Machine-learning estimates for materials that may not exist.

According to ML-r2SCAN+rVV10, triclinic Rb7ZrTe12Pb6Au [P-1] has an estimated least direct gap with spin-orbit coupling of 0.96 eV. At the ML-r2SCAN+SOC level, CeO2 [P42/nmc] shows a valence spin splitting of 0.00 meV. At the ML-HSE06 level, the (10-10) surface of Gd(OH)3 [P63/m] (from the bulk band edges) shows an electron affinity of 0.97 eV. According to ML-r2SCAN, tetragonal ScZn4Au [P-4m2] has a daylight through a 10 nm film of 26.9 %.